Estimated by a model fitted to DFT

| Compound | Theory | Remark | Interface separation energy [J/m²] |
|---|---|---|---|
| film of cubic SrZrO3 (100) on orthorhombic SrSnO3 (010) | estimated r2SCAN+rVV10 | - | 3.13 |
| film of tetragonal NbAs (103) on delafossite PtCoO2 (01-12) | estimated r2SCAN+rVV10 | - | 1.65 |
| film of L12 VIr3 (111) on cubic CdTe (111)B | estimated r2SCAN+rVV10 | this method failed a lab check: work of separation | 1.93 |
| film of hexagonal CrSb (0001) on cubic DyH2 (111) | estimated r2SCAN+rVV10 | - | 1.8 |